Formula	Symmetry	System	Theory	Remark	Result
Hf-Sn-Mo compound HfSn₂₁Mo₇	Cmce, #64	-	ML-r2SCAN	-	plasma frequency 1.76 eV
Rh-Al compound Rh₄Al₁₃	C2/m, #12	Al interstitial migration, path: the easiest	ML-r2SCAN on a learned potential's paths	-	migration barrier 0.56 eV
VSiPt	Imm2, #44	-	ML-r2SCAN	-	shear modulus 91 GPa
CsNaHfTe3	Cmcm	-	ML-r2SCAN	without LO-TO splitting	highest zone-center phonon 205 cm-1
C₁₃H₁₅N₅O₂S	P1̄, #2	-	ML-r2SCAN	-	formation energy -0.11 eV/atom
Mg-Pt-Ga compound Mg₂PtGa	Fm3̄m, #225	-	ML-r2SCAN	-	estimated band gap 0.00 eV
amorphous Ti53Si29La18 oxynitride with 34% N	-	-	ML-r2SCAN	a learned potential made the glass	formation energy -2.44 eV/atom
rubidium bismuth bromide (Rb₂BiBr₅)	I4mm, #107	-	ML-r2SCAN+rVV10	-	bulk modulus 13.8 GPa
palladium tin germanide (Pd₅SnGe)	P4/mmm, #123	-	ML-r2SCAN	-	estimated band gap 0.00 eV
crystalline Nb3ReN4 on amorphous Al2O3	-	-	ML-r2SCAN	a learned potential made the glass	unrelaxed work of separation 1.28 J/m²
gallium molybdenum oxide (Ga₂MoO₆)	P6₃/mmc, #194	-	ML-r2SCAN	-	shear modulus 78 GPa
CaGe7F18	Cmme	-	ML-r2SCAN+rVV10	-	electron effective mass 1.51 m_e
Ce-Mn-In compound CeMn₄In₈	I4/mmm, #139	-	ML-r2SCAN	-	bulk modulus 60 GPa
MoSeS	P6̄m2, #187	antisite Se on the Mo sublattice (SeMo)	ML-DD-RSH-CAM	further charges may be stable	transition level above valence band (0/-1) 0.81 eV
GeNiTe₂(0001) slab	P6₃/mmc, #194	-	ML-r2SCAN	-	adsorption energy of O by r2SCAN 1.84 eV
amorphous As24Si14O28Te34	-	-	ML-HSE06	a learned potential made the glass	estimated gap without tail states 1.99 eV
NiGa on top of gallium phosphide (100)	-	-	ML-r2SCAN	-	interface energy 0.99 J/m²
CsInO2	Pbca	Cs vacancy	ML-HSE06	further charges may be stable	transition level above valence band (+1/0) 0.30 eV
CaSi₂Se₃S₃	Cm, #8	-	ML-HSE06	-	estimated band gap 2.58 eV
Mn₁₂Zn₁₅In₂GaCo₆	Cmmm, #65	-	ML-r2SCAN	-	formation energy -0.08 eV/atom
BaPb₃Cl₄F₄	P4mm, #99	-	ML-r2SCAN	-	electron effective mass 0.53 m_e
BaZr0.5Ti0.5O3/Sr0.5Pb0.5SnO3 on PbHfO3(001)	-	-	an ML model of a dielectric-dependent hybrid+SOC	this method failed a lab check	hole barrier from the first layer into the second -0.36 eV
Mg₂GeSe₂S₂	P1, #1	neutral Mg vacancy (VMg), Mg-rich growth conditions	ML-r2SCAN	-	formation energy 5.14 eV
CoGa₃ on top of aluminum nitride (101̄0)	-	-	ML-r2SCAN with HSE06 band edges	this method failed a lab check	electron barrier 2.67 eV